{"compound": "orthorhombic TaSc3N4", "space_group": "Cmmm", "method": "ML-r2SCAN meta-GGA", "remark": "probably metallic, and in good metals electrons carry most of the heat", "theoretical minimum κL [W/m·K]": 2.14}
{"compound": "ZrRuZn11", "space_group": "C2/m", "method": "ML-r2SCAN meta-GGA", "remark": "probably metallic, and in good metals electrons carry most of the heat", "theoretical minimum κL [W/m·K]": 0.94}
{"compound": "orthorhombic InNa2CsO3", "space_group": "Pmmn", "method": "ML-r2SCAN meta-GGA", "theoretical minimum κL [W/m·K]": 0.740}
{"compound": "tetragonal Cd3Sc6Y2BaTe16", "space_group": "I-42d", "method": "ML-r²SCAN+rVV10", "theoretical minimum κL [W/m·K]": 0.384}
{"compound": "orthorhombic Sn4Au", "space_group": "Ccce", "method": "ML-r2SCAN meta-GGA", "remark": "probably metallic, and in good metals electrons carry most of the heat", "theoretical minimum κL [W/m·K]": 0.334}
{"compound": "Ba3Sm2O5Cl2", "space_group": "I4/mmm", "method": "ML-r2SCAN meta-GGA", "theoretical minimum κL [W/m·K]": 0.656}
{"compound": "MnRu3", "space_group": "P-6m2", "method": "ML-r2SCAN meta-GGA", "remark": "probably metallic, and in good metals electrons carry most of the heat", "theoretical minimum κL [W/m·K]": 1.32}
{"compound": "tetragonal Zn3Ba3Se4S2", "space_group": "P-4m2", "method": "ML-r²SCAN+rVV10", "theoretical minimum κL [W/m·K]": 0.532}
{"compound": "trigonal Fe2KRb3O8", "space_group": "P-3m1", "method": "ML-r²SCAN+U", "theoretical minimum κL [W/m·K]": 0.643}
{"compound": "RbKPtC2", "space_group": "P3m1", "method": "ML-r2SCAN meta-GGA", "theoretical minimum κL [W/m·K]": 0.507}
{"compound": "TaRhPdZn", "space_group": "I-4m2", "method": "ML-r2SCAN meta-GGA", "remark": "probably metallic, and in good metals electrons carry most of the heat", "theoretical minimum κL [W/m·K]": 0.90}
{"compound": "monoclinic BiTe3", "space_group": "P21/m", "method": "ML-r²SCAN+rVV10", "remark": "probably metallic, and in good metals electrons carry most of the heat", "theoretical minimum κL [W/m·K]": 0.255}
{"compound": "monoclinic La5Ba5O14", "space_group": "C2/m", "method": "ML-r²SCAN+U", "theoretical minimum κL [W/m·K]": 0.761}
{"compound": "orthorhombic TiOI2", "space_group": "Immm", "method": "ML-r²SCAN+rVV10", "theoretical minimum κL [W/m·K]": 0.472}
{"compound": "rhombohedral Cr4GeSe8", "space_group": "R-3m", "method": "ML-r2SCAN meta-GGA", "remark": "probably metallic, and in good metals electrons carry most of the heat", "theoretical minimum κL [W/m·K]": 0.573}
{"compound": "Ni2Au2Sn", "space_group": "C2/c", "method": "ML-r2SCAN meta-GGA", "remark": "probably metallic, and in good metals electrons carry most of the heat", "theoretical minimum κL [W/m·K]": 0.612}
{"compound": "cubic InTh", "space_group": "Pm-3m", "method": "ML-r2SCAN meta-GGA", "remark": "probably metallic, and in good metals electrons carry most of the heat", "theoretical minimum κL [W/m·K]": 0.394}
{"compound": "orthorhombic Ru2MgCa4SrO10", "space_group": "Pmm2", "method": "ML-r2SCAN meta-GGA", "remark": "probably metallic, and in good metals electrons carry most of the heat", "theoretical minimum κL [W/m·K]": 1.52}
{"compound": "trigonal Pd2LaBaP2", "space_group": "P-3m1", "method": "ML-r2SCAN meta-GGA", "remark": "probably metallic, and in good metals electrons carry most of the heat", "theoretical minimum κL [W/m·K]": 0.659}
{"compound": "Ca3Ag2Ga3", "space_group": "Cmcm", "method": "ML-r2SCAN meta-GGA", "remark": "probably metallic, and in good metals electrons carry most of the heat", "theoretical minimum κL [W/m·K]": 0.570}
{"compound": "Al3Rh2Au", "space_group": "Cmmm", "method": "ML-r2SCAN meta-GGA", "remark": "probably metallic, and in good metals electrons carry most of the heat", "theoretical minimum κL [W/m·K]": 0.96}
{"compound": "trigonal Ba5Au13", "space_group": "P-3m1", "method": "ML-r2SCAN meta-GGA", "remark": "probably metallic, and in good metals electrons carry most of the heat", "theoretical minimum κL [W/m·K]": 0.324}
{"compound": "monoclinic Sn4Hf3Sc", "space_group": "Pm", "method": "ML-r2SCAN meta-GGA", "remark": "probably metallic, and in good metals electrons carry most of the heat", "theoretical minimum κL [W/m·K]": 0.538}
{"compound": "trigonal Ga2AgCu2Bi", "space_group": "P-3m1", "method": "ML-r2SCAN meta-GGA", "remark": "probably metallic, and in good metals electrons carry most of the heat", "theoretical minimum κL [W/m·K]": 0.552}